Surrogate-model predictions

* monoclinic ZrO2, Sc_Zr-Sn_Zr complex: ML-HSE06 (remark: shallow levels aren't counted) 0/-1 ionization level above the VBM 0.67 eV
* wurtzite ZnO (space group P63mc), complex of In replacing a Zn atom and interstitial Cr: ML-predicted HSE06 (remark: shallow levels aren't counted) transition level above valence band (+2/+1) 1.73 eV
* 4H-SiC (space group P63mc), substitutional Ti on the Si site directly beside the Ti_Si substitutional defect: surrogate HSE06 (remark: shallow levels aren't counted) transition level for 0/-1 relative to the VBM 2.85 eV
* tetragonal SrTiO3 (space group I4/mcm), P_Sr substitutional defect adjacent to a vacancy left by a missing O atom: estimated HSE06 (remark: shallow levels aren't counted) transition level above valence band (+5/+3) 1.85 eV
* hafnon (HfSiO4), Ag_Hf-Al_Hf pair: surrogate HSE06 (remark: shallow levels aren't counted) transition level above valence band (-3/-4) 2.7 eV
* monoclinic HfO2, substitutional As on the O site and the V_O defect side by side: surrogate HSE06 (remark: shallow levels aren't counted) thermodynamic +1/0 level above the valence band 4.3 eV
* SiGe, ordered as zinc blende (the real alloy is random), complex of interstitial Cr and Na substituting for Ge at nearest-neighbour separation: surrogate HSE06 (remark: shallow levels aren't counted) 0/-1 level relative to the VBM 0.81 eV
* zinc-blende GaAs, Cu on Ga's site next to Ti on Ga's site: ML-predicted HSE06 (remark: shallow levels aren't counted) transition level for 0/-1 relative to the VBM 0.22 eV
* β-Si3N4, nearest-neighbor pair of a Na_i interstitial and a vacant Si site: ML-HSE06 (remark: shallow levels aren't counted) thermodynamic charge transition level (-1/-2) from the valence band 2.12 eV
* C-type Sc2O3, 1NN complex of a single Y atom replacing Sc with P at a site normally held by O: ML-predicted HSE06 (remark: shallow levels aren't counted) transition level above valence band (+3/+1) 2.42 eV
* wurtzite AlN (space group P63mc), nearest-neighbor pair of substitutional Sn on the Al sublattice and a Be atom occupying an Al site: ML-estimated HSE06 (remark: shallow levels aren't counted) location of ε(0/-2) above the valence band edge 4.96 eV
* HfZrO4 (space group Pc), O_Zr-Cu_i pair, an ordered alloy: surrogate HSE06 (remark: shallow levels aren't counted) thermodynamic +2/+1 level above the valence band 2.23 eV
* 2H-MoS2 (space group P63/mmc), substitutional Mg on the Mo sublattice beside Ga at a Mo site: ML-predicted HSE06 (remark: shallow levels aren't counted) -2/-3 level, VBM-referenced 1.09 eV
* alpha-GaN, nearest-neighbour configuration of one Re atom in place of a host Ga atom and substitutional C on the N site: ML-estimated HSE06 (remark: shallow levels aren't counted) +2/+1 thermodynamic level (from VBM) 0.96 eV
* corundum (Al2O3), P_O-V_O complex: ML-estimated HSE06 (remark: shallow levels aren't counted) transition level above valence band (+1/0) 4.33 eV
* diamond-cubic Ge (space group Fd-3m), magnesium substituting for germanium next to an oxygen interstitial: ML-estimated HSE06 (remark: shallow levels aren't counted) location of ε(0/-2) above the valence band edge 0.1 eV
* diamond cubic Si (space group Fd-3m), complex of an extra, interstitial Cu atom and interstitial Si: ML-HSE06 (remark: shallow levels aren't counted) 0/-1 thermodynamic level (from VBM) 0.95 eV
* β-Ga2O3, complex of Mn at a Ga site and a Ta_Ga substitution: ML-predicted HSE06 (remark: shallow levels aren't counted) +3/+2 level relative to the VBM 0.93 eV
* rutile GeO2, W occupying one Ge site in the first coordination shell of a single Y atom replacing Ge: ML-estimated HSE06 (remark: shallow levels aren't counted) thermodynamic charge transition level (+1/0) from the valence band 3.11 eV
* rutile SnO2, Si on the Sn site paired with Sn on the O site: surrogate HSE06 (remark: shallow levels aren't counted) transition level above valence band (+2/0) 2.31 eV
* InGaZnO4 (space group P2/m), Fe atom occupying an In site paired with a Zn_Ga substitution, an ordered alloy: surrogate HSE06 (remark: shallow levels aren't counted) ε(0/-1) − E_V 0.86 eV
* BN (space group F-43m), Ba occupying one B site in the first coordination shell of Mg at a site normally held by B: surrogate HSE06 (remark: shallow levels aren't counted) ε(+1/0) above the valence band maximum 0.55 eV